Estimated by a model fitted to DFT

Compound; Space group; Case; Method; Result
4H-SiC; -; interstitial Fe atoms with charge +1; surrogate HSE06; migration enthalpy 2.39 eV
ZrO2; P42/nmc; migration of interstitial zinc, tetragonal, charge +2; ML-predicted HSE06; activation energy for migration 1.76 eV
GeO2; P3121; vanadium migration by the interstitial mechanism, α-quartz, charge +5; estimated DFT-r2SCAN; migration barrier 1.21 eV
Al2O3; R-3c; interstitial W atom with charge +6, corundum; ML-r2SCAN; energy barrier for diffusion (excluding formation) 4.97 eV
HfO2; Pca21; C migration by the interstitial mechanism, polar orthorhombic, charge 0; surrogate r2SCAN; migration barrier 1.51 eV
GaSb; -; C_Ga with a neighbouring V_Ga in charge state 0, zinc-blende; surrogate r2SCAN; long-range migration barrier 2.27 eV